Crystal  Space group  Method  Remark  Result
junction between lanthanum indate and Ca₀.₅Pb₀.₅Hf₀.₇₅Ti₀.₂₅O₃ on a (001) KTaO₃ substrate  -  an ML model of a dielectric-dependent hybrid + spin-orbit coupling  this method failed a lab check  band offset VBM(LaInO₃) − VBM(Ca₀.₅Pb₀.₅Hf₀.₇₅Ti₀.₂₅O₃) -0.9 eV
a-Ge–Si–S (16 at.% Ge, 33 at.% Si and 51 at.% S)  -  ML-r2SCAN+rVV10  a learned potential made the glass  E-modulus 22 GPa
HgZnAsBr  Pmma, No. 51  ML-r2SCAN  -  ε(0) 11
Zn₃SeI₄Cl₃  P1, No. 1  ML-HSE06  -  predicted VBM–CBM gap 2.4 eV